According to ML-r²SCAN, the (010) surface of Sr<sub>3</sub>CaLa<sub>8</sub>O<sub>16</sub> in Pba2 has an ionization energy of 4.7 eV.